Compound & Symmetry & Method & Remark & Result \\
\hline
LaNi2 & Fd-3m & ML-r2SCAN & - & resistivity at 300 K 30.5 μΩ cm \\
YZn$_{3}$/InAlAs$_{2}$ (001) interface & - & ML-r²SCAN with HSE06 band edges & this method failed a lab check & electron barrier 0.26 eV \\